These calculated values have been blurred a little, so none is exact.

For the metastable (-1/-2) defect level below the bottom of the conduction band of the (Al_Hf + Si_Hf) complex in monoclinic hafnium dioxide, approximate HSE06 hybrid DFT yields 0.09 eV.
The predicted E(solute at interface) − E(solute in bulk Si0.5Ge0.5) for interstitial sodium at the interface of Si0.5Ge0.5 grown on (111)-oriented silicon (1.95 × 10¹⁴ atoms per square centimeter) (remark: the alloy is an ordered stand-in), using approximate r2SCAN meta-GGA, is -0.05 eV.
Approximate PBE0 E_bind (Cl_O⁺¹ + V_Al⁻³ -> (Cl_O–V_Al)⁻², positive means attraction) for the (Cl_O + V_Al) complex in alpha-aluminium oxide (remark: Cl_O–v_Al can rearrange into a lower defect; v_Al can rearrange into a lower defect): 3.2 eV.
Here the change in electron barrier height (ΔΦ_B,n) for silicon contacted by amorphous Mo0.33Si0.67 (sample 3) with Sn in place of Si at site 1 of plane 3 (4 neighboring Si atoms) is given by approximate r2SCAN (VASP, relaxed, k points: 4, spin orbit: False) as -0.01 eV.
Based on approximate r2SCAN meta-GGA, the migration energy in the (0 0 1) plane for Au interstitial migration in hexagonal lanthanum(III) oxide (q = -1) (remark: In r2SCAN a form with the displaced host atom further from the guest, or the host further rearranged, lies up to 0.2 eV below the lowest compact form) is estimated at about 0.8 eV.
Property: unrelaxed W_ad; system: the a-HfO2–crystalline Ti3Nb interface (remark: a learned potential made the glass); approximate r2SCAN meta-GGA value: about 3.99 J/m^2.
In this work, the E_bind (neutral pair from neutral constituents, positive means attraction) for Si on Ga's site next to interstitial H in beta-Ga2O3 (C2/m) at the approximate HSE06 hybrid DFT level is about 0.35 eV.
Next is the (Ga_As + Zn_Ga) complex in zinc-blende gallium(III) arsenide, where approximate HSE06 hybrid DFT puts the E_bind (Fermi level in the middle of the gap, positive means attraction) at about 0.15 eV.
The approximate HSE06 hybrid DFT prediction for the E_bind (Fermi level at the conduction band minimum, positive means attraction) of the (Be_C + Sn_C) complex in diamond (carbon) is -1.1 eV.
The short answer is that the approximate HSE06 hybrid DFT E(solute at interface) − E(solute in bulk In0.5Al0.5P) for arsenic substituted for phosphorus at the interface of In0.5Al0.5P grown on In0.5Ga0.5P(001) (1.55 × 10¹⁴ atoms per square centimeter) is about -0.03 eV.
Within approximate r2SCAN meta-GGA, the ΔE_m for 3D migration for Si interstitial migration in tetragonal strontium titanium oxide (q = +4) comes to about 1.01 eV.
Here the interface separation energy for the rhombohedral RbNdSe2(0001)/tetragonal CaMoO4(112) interface is given by approximate r2SCAN+rVV10 as 0.07 J/m^2.
If you need the ΔE_m for 3D migration for Ar interstitial migration in rock-salt magnesia (q = 0), approximate HSE06 hybrid DFT gives about 0.5 eV.
The lowest energy found relative to the nearest-neighbour configuration for defects 3.57 Å apart in charge state 0 that approximate r2SCAN meta-GGA assigns to the (C_O + W_Hf) complex in baddeleyite-type hafnium dioxide (remark: C_O–W_Hf can rearrange into a lower defect) is 3.44 eV.
For Na as an interstitial at the interface of Ge on Si(001) (1.69×10¹⁴ per cm²), approximate HSE06 hybrid DFT gives the segregation energy from bulk Si as -0.3 eV.
